Rough figures, taken from calculations and perturbed at random

Q: What does approximate HSE06 give for the Mg_Ga-Fe_Ga associate in monoclinic Ga₂O₃?
A: The association energy (Fe_Ga× + Mg_Ga× → (Fe_Ga-Mg_Ga)×, energy released on pairing) is 0.56 eV.

Q: What does approximate HSE06 give for the N_O-Li_Zn associate in ZnGaInO₄ [P2/m, monoclinic] (ordered alloy structure) (remark: the host may rearrange around Li_Zn–N_O(+6); Li_Zn–N_O(+6) may not be converged; N_O(+5) may not be converged)?
A: The association energy (Li_Zn• + N_O••••• → (Li_Zn-N_O)••••••, energy released on pairing) is 1.28 eV.

Q: What does approximate HSE06 give for a vacancy of Ge next to interstitial H in diamond-cubic Ge [Fd-3m]?
A: The association energy (V_Ge′′ + Hᵢ• → (V_Ge-Hᵢ)′, energy released on pairing) is 2.21 eV.

Task: estimate the approximate HSE06 result for the Sr_La-F_O associate in A-La₂O₃.
Answer: association energy (F_O• + Sr_La′ → (F_O-Sr_La)×, energy released on pairing) 0.16 eV

Q: What does approximate HSE06 give for interstitial O next to interstitial O in 4H-SiC [P63mc]?
A: The association energy (Fermi level at the conduction band minimum, energy released on pairing) is 0.19 eV.

Task: estimate the approximate HSE06 result for the Nb_Mo-F_S associate in 2H-MoS₂.
Answer: association energy (neutral defects, energy released on pairing) 1.39 eV

Q: What does approximate HSE06 give for the Hf_Al-Hf_Al associate in theta-Al₂O₃?
A: The association energy (neutral defects, energy released on pairing) is 0.82 eV.

Task: estimate the approximate HSE06 result for the Hᵢ-V_Si associate in β-Si₃N₄ (remark: the host may rearrange around v_Si–H_i(-1); v_Si can rearrange into a lower defect).
Answer: association energy (V_Si′′ + Hᵢ• → (V_Si-Hᵢ)′, energy released on pairing) 3.13 eV

Q: What does approximate HSE06 give for the V_Ga-Be_Ga associate in wurtzite GaN [P6₃mc, hexagonal] (remark: Be_Ga–v_Ga can rearrange into a lower defect)?
A: The association energy (Be_Ga′ + V_Ga′′ → (Be_Ga-V_Ga)′′′, energy released on pairing) is -0.19 eV.

Task: estimate the approximate HSE06 result for the Bi_Si-Bi_Si associate in Si-I.
Answer: association energy (Bi_Si× + Bi_Si• → (Bi_Si-Bi_Si)•, energy released on pairing) -0.21 eV

Q: What does approximate HSE06 give for the Hᵢ-In_Zn associate in wurtzite ZnO [P6₃mc, hexagonal]?
A: The association energy (In_Zn• + Hᵢ• → (In_Zn-Hᵢ)••, energy released on pairing) is -0.3 eV.

Q: What does approximate HSE06 give for the V_O-V_Hf associate in ZrHfO₄ [Pc, monoclinic] (ordered alloy structure) (remark: v_Hf–v_O(-4) may not be converged; v_Hf can rearrange into a lower defect)?
A: The association energy (V_Hf′′′′ + V_O× → (V_Hf-V_O)′′′′, energy released on pairing) is 0.39 eV.

Task: estimate the approximate HSE06 result for interstitial H next to interstitial H in alpha-quartz SiO2 [P3221].
Answer: association energy (Hᵢ′ + Hᵢ• → (Hᵢ-Hᵢ)×, energy released on pairing) 3.48 eV

Q: What does approximate HSE06 give for the Zr_Hf-In_Hf associate in m-HfO₂?
A: The association energy (In_Hf′ + Zr_Hf× → (In_Hf-Zr_Hf)′, energy released on pairing) is -0.13 eV.

Q: What does approximate HSE06 give for Si on In's site next to Sn on In's site in bixbyite In2O3 [Ia-3]?
A: The association energy (neutral defects, energy released on pairing) is -0.44 eV.

Task: estimate the approximate HSE06 result for the Y_Al-Ca_Al associate in wurtzite AlN [P6₃mc, hexagonal].
Answer: association energy (Ca_Al• + Y_Al× → (Ca_Al-Y_Al)•, energy released on pairing) 0.03 eV

Q: What does approximate HSE06 give for Al on Si's site next to F on O's site in Si2N2O [Cmc21] (remark: the host may rearrange around F_O(0))?
A: The association energy (neutral defects, energy released on pairing) is 5.77 eV.

Q: What does approximate HSE06 give for the N_O-Mg_Sc associate in C-type Sc₂O₃?
A: The association energy (Mg_Sc′ + N_O•• → (Mg_Sc-N_O)•, energy released on pairing) is 0.96 eV.

Q: What does approximate HSE06 give for the V_O-Zn_Sn associate in rutile SnO₂ [P4₂/mnm, tetragonal]?
A: The association energy (Zn_Sn′ + V_O•• → (Zn_Sn-V_O)•, energy released on pairing) is 2 eV.

Task: estimate the approximate HSE06 result for the V_B-Be_B associate in BN [F4̄3m, cubic] (remark: Be_B–v_B(-4) may not be converged; Be_B–v_B can rearrange into a lower defect; v_B(-3) may not be converged).
Answer: association energy (Be_B′ + V_B′′′ → (Be_B-V_B)′′′′, energy released on pairing) -2.55 eV

Q: What does approximate HSE06 give for the N_O-Ge_Zr associate in monoclinic ZrO₂ [P2₁/c, monoclinic]?
A: The association energy (Ge_Zr′′ + N_O′ → (Ge_Zr-N_O)′′′, energy released on pairing) is -0.69 eV.

Q: What does approximate HSE06 give for B on Ga's site next to Si on Ga's site in zinc-blende GaAs [F-43m]?
A: The association energy (Fermi level at the valence band maximum, energy released on pairing) is -0.14 eV.

Task: estimate the approximate HSE06 result for Mg on Al's site next to Sr on La's site in rhombohedral LaAlO3 [R-3c].
Answer: association energy (Fermi level in the middle of the gap, energy released on pairing) -0.28 eV

Q: What does approximate HSE06 give for Ge on C's site next to O on C's site in C [Fd-3m]?
A: The association energy (Ge_C× + O_C′ → (Ge_C-O_C)′, energy released on pairing) is 2.89 eV.